Hg2In4Te5Se (space group Cm) | ML-r2SCAN+rVV10 | bulk modulus B0: 27.7 GPa
CaZr2Sc2Sb5 (space group P4/mmm, No. 123) | ML-r2SCAN+rVV10 | bulk modulus B0: 72 GPa
HfFeRu4Ga2 (space group P4/mmm, No. 123) | ML-r2SCAN | shear elastic modulus: 107 GPa
KBaBiCdO6 (space group F-43m, No. 216) | ML-r2SCAN | predicted band gap: 0.00 eV
junction between GaSb and Zn0.9375Cd0.0625Te, pseudomorphic on GaSb(001) | ML-HSE06 with spin–orbit coupling (remark: this method failed a lab check) | VBO (first layer relative to the second layer): 0.72 eV
BaSrLi4V8O24 (space group Ccce, No. 68) | ML-HSE06 | high-frequency dielectric constant ε∞: 3.40
CuGe2 (space group Fm-3m, No. 225), (110) surface plane | ML-r2SCAN | work function: 4.58 eV
bcc Cr, dilute Al solute | ML-r2SCAN | solution enthalpy referenced to the pure solute element: -0.40 eV
a-Y2O3–Ta2O5 (51 mol% Y2O3, 49 mol% Ta2O5) | ML-r2SCAN+rVV10 (remark: a learned potential made the glass) | energy of formation from the elements: -3.48 eV atom⁻¹
Hf2ZrV9 (space group R-3m, No. 166) | ML-r2SCAN | predicted band gap: 0.00 eV
Cs2Al2Se3O (space group P-1, No. 2) | an ML model of an optimally tuned hybrid with spin-orbit coupling | predicted band gap: 5.19 eV
Pb2AlSbO7 (space group Imma, No. 74) | ML-r2SCAN (remark: without LO-TO splitting) | top zone-centre optical mode: 755 cm-1
HgAs2 (space group I4_122, No. 98), As_i migration, path: the easiest | ML-r2SCAN+rVV10 on a learned potential's paths | migration energy ΔEm: 0.40 eV
a-Si0.92Sc0.08O1.47N0.32 | an ML model of a learned potential | density: 2.48 g/cc
RbCl5 (space group Cm), (11-2) surface | ML-r2SCAN | surface formation energy: 0.08 J m-2
wolframite-type ZnMoO4, (010) surface plane | an ML model of the study of adsorption in HSE06 (starting from r2SCAN's structures) | ΔE_ads(CO) at the HSE06 level: -0.22 eV
a-Si0.66B0.23Ca0.11O1.45N0.22 | ML-r2SCAN+rVV10 (remark: a learned potential made the glass) | Young's modulus (Y): 69 GPa
švenekite (CaH4As2O8) | ML-HSE06 | predicted band gap: 6.00 eV
GaYO3 (space group C2/c, No. 15), Ga and Y on each other's sites, charge: 0 | ML-r2SCAN | close anti-site pair energy: 2.37 eV
CsHf6Zn2Cu2Sn5Pd4 (space group P-1, No. 2) | ML-r2SCAN | predicted band gap: 0.00 eV
CaMnGe2O6 (space group C2/c) | ML-r2SCAN+U | orientation-averaged linear expansion coefficient α(300 K): 9.7 ppm/°C
amorphous Si58Ta26Y16 oxide | an ML model of a learned potential | density: 4.03 g/cc
amorphous As0.9Ga0.1O2.4 on GaN | ML-r2SCAN with hybrid band edges (remark: a learned potential made the glass; this method failed a lab check) | CBO (insulator relative to the semiconductor): 1.29 eV
SrAgGa (space group C2/m, No. 12) | ML-r2SCAN | bulk resistivity at room temperature: 40.7 micro-ohm cm
Ba5Pt2 (space group Ibam, No. 72), neutral Pt monovacancy (VPt), under platinum-rich conditions | ML-r2SCAN | defect formation enthalpy ΔHf: 2.15 eV
monolayer GaTe on VSe2 | ML-r2SCAN+rVV10 | work per unit area to rigidly separate the interface: 0.26 J m-2
Ta2Zr (space group I4/mmm, No. 139), (116) surface plane | ML-r2SCAN | work function: 3.70 eV
a-Al0.5Si0.5O1.23N0.35 | ML-r2SCAN+rVV10 (remark: a learned potential made the glass) | energy of formation from the elements: -2.60 eV atom⁻¹
SmFeB4 (space group P6/mmm) | ML-PBEsol | bulk resistivity at room temperature: 38.2 micro-ohm cm
monolayer SnS2 on 1T-TaS2 | ML-r2SCAN+rVV10 with HSE06 band edges (remark: this method failed a lab check) | electron injection barrier: 0.36 eV
cubic SiGe(110) with a trigonal HfTe2(0001) overlayer | ML-r2SCAN+rVV10 with HSE06 band edges (remark: this method failed a lab check) | electron injection barrier: 0.77 eV
GaBi3Sb3As (space group F-43m) | ML-r2SCAN+rVV10 | shear elastic modulus: 19.0 GPa